Q: What does ML-r2SCAN+rVV10 give for I4/mmm Na<sub>2</sub>HgO<sub>2</sub>(001)/I4/mmm K<sub>2</sub>HgO<sub>2</sub>(001) (remark: this method failed a lab check)?
A: The interfacial work of separation is 0.4 J m⁻².

Task: estimate the ML-r2SCAN meta-GGA result for Sr<sub>2</sub>Ir<sub>3</sub>Ge in R-3m.
Answer: E<sub>form</sub> -0.4 eV/atom

Task: estimate the ML-r2SCAN+rVV10 result for La<sub>2</sub>ThS<sub>5</sub> in Pnma.
Answer: shear modulus μ 39 GPa

Task: estimate the ML-r2SCANh result for SrZr<sub>6</sub>O<sub>13</sub> in P-1.
Answer: estimated bandgap 5.3 eV

Q: What does ML-r2SCAN+rVV10 give for I-42m Ag<sub>2</sub>BaGeS<sub>4</sub>(001)/F-43m GaAs(111)A, lattice match 2 (remark: this method failed a lab check)?
A: The interfacial work of separation is 0.9 J m⁻².

Task: estimate the ML-r2SCAN+rVV10 with HSE06 band edges result for the P-3m1 HfS<sub>2</sub>(0001)/I4<sub>1</sub>/amd TiO<sub>2</sub>(101) heterojunction.
Answer: valence-band offset (HfS<sub>2</sub> minus TiO<sub>2</sub>) 1.6 eV

Q: What does ML-RPBE give for the SmTiPt<sub>6</sub> (001) surface in P4/mmm?
A: The RPBE ΔE<sub>ads</sub>(*O) is 0.5 eV.

Q: What does ML-r2SCAN+rVV10 with HSE06 band edges give for Hf(0001) on MgWO4(010) (wolframite structure)?
A: The n-type Schottky barrier is 0.5 eV.

Task: estimate the ML-r2SCAN+rVV10 result for non-crystalline Ta<sub>0.41</sub>B<sub>0.09</sub>C<sub>0.45</sub>O<sub>0.05</sub> (density 2.226 g/cm³) (remark: a learned potential made the glass).
Answer: E<sub>form</sub> -0.3 eV/atom

Task: estimate the ML-r2SCAN+rVV10 with HSE06 band edges result for 1L h-BN contacted by ZrSiSe (remark: this method failed a lab check).
Answer: n-type Schottky barrier 3.8 eV

Q: What does ML-r2SCAN meta-GGA give for Y<sub>5</sub>CN<sub>4</sub> in P-43n?
A: The electron-phonon resistivity at 300 K is 66 μΩ·cm.

Task: estimate the ML-r2SCAN+rVV10 result for the TlBiP<sub>2</sub>S<sub>6</sub> (001) surface in P-1.
Answer: surface energy γ 0.2 J m⁻²

Q: What does ML-r2SCAN meta-GGA give for the Cu<sub>3</sub>ScO<sub>6</sub> (100) surface in P2<sub>1</sub>/c (from the bulk band edges)?
A: The ionisation energy is 6.8 eV.

Task: estimate the ML-r2SCAN meta-GGA result for Y<sub>2</sub>ScIn<sub>2</sub> in Pmmm.
Answer: bulk modulus B 61 GPa

Task: estimate the ML-HSE06+SOC result for the AlP/In<sub>0.25</sub>Al<sub>0.6875</sub>Ga<sub>0.0625</sub>As heterojunction on GaAs(110) (remark: this method failed a lab check).
Answer: valence-band offset (AlP minus In<sub>0.25</sub>Al<sub>0.6875</sub>Ga<sub>0.0625</sub>As) -0.7 eV

Q: What does ML-r2SCAN meta-GGA give for Be<sub>2</sub>B<sub>2</sub>O<sub>5</sub> in Cmc2<sub>1</sub> (remark: without LO-TO splitting)?
A: The highest phonon wavenumber at q = 0 (without LO–TO splitting) is 1192 cm⁻¹.

Task: estimate the ML-HSE06+SOC result for GaAs0.25Sb0.75/Al0.0625Ga0.9375Sb on InP(001) (remark: this method failed a lab check).
Answer: conduction-band offset (Al<sub>0.0625</sub>Ga<sub>0.9375</sub>Sb minus GaAs<sub>0.25</sub>Sb<sub>0.75</sub>) 0.2 eV

Task: estimate the ML-r2SCAN meta-GGA result for non-crystalline Ga<sub>0.56</sub>Al<sub>0.36</sub>Y<sub>0.08</sub>O<sub>1.5</sub> (remark: a learned potential made the glass).
Answer: estimated E<sub>g</sub> (with band tails) 3.5 eV

Q: What does ML-r2SCAN with HSE06 band edges give for Tm<sub>Zn</sub> in ZnCO<sub>3</sub> in R-3c (remark: further charges may be stable; 4f levels left out)?
A: The (+1/0) CTL above the VBM is 5.0 eV.

Task: estimate the ML-HSE06+SOC result for the Al<sub>0.375</sub>Ga<sub>0.625</sub>As/InAs<sub>0.0625</sub>P<sub>0.9375</sub> heterojunction on GaAs(001) (remark: this method failed a lab check).
Answer: valence-band offset (Al<sub>0.375</sub>Ga<sub>0.625</sub>As minus InAs<sub>0.0625</sub>P<sub>0.9375</sub>) 0.0 eV

Task: estimate the ML-r2SCAN meta-GGA result for amorphous Mg52Si35Ti13 oxide (remark: a learned potential made the glass).
Answer: E<sub>form</sub> -3.0 eV/atom

Task: estimate the ML-DFT-LDA result for Sc<sub>2</sub>Ta<sub>2</sub>Al<sub>2</sub>Si<sub>3</sub>C<sub>4</sub> in I4/mmm.
Answer: shear modulus μ 128 GPa

Q: What does ML-HSE06+SOC give for AlAs0.75Sb0.25/In0.3125Al0.6875As on GaAs(001) (remark: this method failed a lab check)?
A: The conduction-band offset (In<sub>0.3125</sub>Al<sub>0.6875</sub>As minus AlAs<sub>0.75</sub>Sb<sub>0.25</sub>) is 0.2 eV.

Task: estimate the ML model of a dielectric-dependent hybrid+SOC result for CaSnO3/La0.5Y0.5Al0.75Ga0.25O3 on K0.5Ag0.5TaO3(001) (remark: this method failed a lab check).
Answer: valence-band offset (CaSnO<sub>3</sub> minus La<sub>0.5</sub>Y<sub>0.5</sub>Al<sub>0.75</sub>Ga<sub>0.25</sub>O<sub>3</sub>) -0.7 eV

Task: estimate the ML model of a dielectric-dependent hybrid+SOC result for the LaAlO<sub>3</sub>/AgNbO<sub>3</sub> heterojunction on LSAT(001) (remark: this method failed a lab check).
Answer: valence-band offset (LaAlO<sub>3</sub> minus AgNbO<sub>3</sub>) -1.0 eV

Task: estimate the ML-r2SCAN with hybrid band edges result for amorphous P0.9Si0.1O2.45 on monolayer WS2 (remark: a learned potential made the glass; this method failed a lab check).
Answer: conduction-band offset (P<sub>0.9</sub>Si<sub>0.1</sub>O<sub>2.45</sub> minus WS<sub>2</sub>) 2.3 eV

Q: What does ML-r2SCAN+rVV10 with HSE06 band edges give for 1L GaTe contacted by Ru(11-20) (remark: this method failed a lab check)?
A: The n-type Schottky barrier is 0.9 eV.

Task: estimate the ML-r2SCAN+rVV10 on a learned potential's paths result for diffusion of interstitial Rb in Rb<sub>2</sub>S<sub>3</sub> in Cmc2<sub>1</sub> (ion charge: 1, path: the easiest).
Answer: migration barrier 0.2 eV

Task: estimate the ML-r2SCAN+rVV10 result for the Sr<sub>2</sub>CaSn<sub>6</sub>N<sub>6</sub> (001) surface in C2/m.
Answer: ionisation energy 4.6 eV

Task: estimate the ML model of a dielectric-dependent hybrid+SOC result for PbSnO3/NaTaO3 on SrSnO3(001) (remark: this method failed a lab check).
Answer: conduction-band offset (NaTaO<sub>3</sub> minus PbSnO<sub>3</sub>) 0.3 eV

Task: estimate the ML-HSE06 hybrid DFT result for Fe on Cd's site in Cd3ZnSe4 in P-43m (remark: further charges may be stable).
Answer: (+1/0) CTL above the VBM 0.4 eV

Q: What does ML-r2SCAN meta-GGA give for Sr<sub>3</sub>Pd<sub>4</sub>In<sub>4</sub> in Pmma?
A: The free-carrier plasma frequency is 3.4 eV.